A fitted model's guesses for real and hypothetical materials:

With ML-r²SCAN, we obtain for an amorphous SiO2/HfO2 stack with an oxide layer whose cations are 50% carbon and 50% dysprosium (remark: a learned potential made the glass; this method failed a lab check; the HfO2 is largely crystalline) a V_th shift of -0.403 V.
With ML-r²SCAN, we obtain for an amorphous SiO2/HfO2 stack with an oxide layer whose cations are 50% calcium and 50% dysprosium (remark: a learned potential made the glass; this method failed a lab check; the HfO2 is largely crystalline) a V_th shift of -0.663 V.
With ML-r²SCAN, we obtain for an amorphous SiO2/HfO2 stack with an oxide layer whose cations are 75% barium and 25% strontium (remark: a learned potential made the glass; this method failed a lab check; the HfO2 is largely crystalline) a V_th shift of -1.325 V.
Calculations on an amorphous SiO2/HfO2 stack with an oxide layer whose cations are 50% beryllium and 50% vanadium with ML-r²SCAN (remark: a learned potential made the glass; this method failed a lab check; the HfO2 is largely crystalline) yield a V_th shift of -0.007 V.
With ML-r²SCAN, we obtain for an amorphous SiO2/HfO2 stack with an oxide layer whose cations are 75% tantalum and 25% rubidium (remark: a learned potential made the glass; this method failed a lab check; the HfO2 is largely crystalline) a V_th shift of -0.809 V.
With ML-r²SCAN, we obtain for amorphous SiO2/HfO2 with an oxide layer of 75% Nb and 25% Ag (remark: a learned potential made the glass; this method failed a lab check; the HfO2 is largely crystalline) a V_th shift of -0.443 V.
Calculations on amorphous SiO2/HfO2 with a dipole layer of Nb oxide with ML-r²SCAN (remark: a learned potential made the glass; this method failed a lab check; the HfO2 is largely crystalline) yield a V_th shift of -0.238 V.
With ML-r²SCAN, we obtain for an amorphous SiO2/HfO2 stack with an oxide layer whose cations are 75% antimony and 25% germanium (remark: a learned potential made the glass; this method failed a lab check; the HfO2 is largely crystalline) a V_th shift of -0.288 V.